# ML estimates for possibly hypothetical materials

ML-r2SCAN+rVV10 gives AlGaMgSe4 (space group P4/nbm) (remark: without LO-TO splitting) an ω_max(Γ) of 398 cm⁻¹.

ML-r2SCANh gives Zn2Lu2O5 (space group P4_2/m) (remark: without LO-TO splitting) an ω_max(Γ) of 637 cm⁻¹.